Estimated by a model fitted to DFT

hcp Os (0001)/tetragonal Mo5Si3 (100)
functional: ML-r2SCAN+rVV10
ideal work of separation (W_sep): 5.02 J m⁻²

bcc Ta (110)/monoclinic NbAs2 (001)
functional: ML-r2SCAN+rVV10
ideal work of separation (W_sep): 4.21 J m⁻²

Pnma FeB(001) on R-3c Al2O3(01-12)
functional: ML-r2SCAN+rVV10
remark: this method failed a lab check: work of separation
ideal work of separation (W_sep): 1.09 J m⁻²

FeB-type ZrGe (110)/cubic LuMg (100)
functional: ML-r2SCAN+rVV10
ideal work of separation (W_sep): 2.62 J m⁻²

MoC (10−10)–Sr (001) interface
functional: ML-r2SCAN+rVV10
remark: this method has passed no lab check, and failed one on pairs that react
separation work: 2.24 J m⁻²

hexagonal Sc5Si3 (10-10)/orthorhombic Ag3Sn (100)
functional: ML-r2SCAN+rVV10
ideal work of separation (W_sep): 2.41 J m⁻²

orthorhombic Ag3PS4 (100)/tetragonal Ca4Sb2O (001)
functional: ML-r2SCAN+rVV10
ideal work of separation (W_sep): 0.88 J m⁻²

Cmcm YGe(001) on P63/mmc SrCuAs(0001)
functional: ML-r2SCAN+rVV10
remark: this method failed a lab check: work of separation
ideal work of separation (W_sep): 1.15 J m⁻²